Surrogate-model predictions

ML-estimated HSE06 gives a V(O)-P(O) pair in monoclinic hafnia (P2_1/c) (remark: shallow levels aren't counted) a (+7/+5) level relative to the valence band maximum of 1.4 eV.

ML-estimated HSE06 gives Sc on C's site next to interstitial K in 4H-SiC (P63mc) (remark: shallow levels aren't counted) a (+1/0) level relative to the valence band maximum of 1.26 eV.

ML-predicted HSE06 predicts that a Lu(Al)-Hf(Al) pair in α-aluminum oxide (R-3c) has an association energy (isolated defects minus complex) for E_F at midgap of 0.15 eV.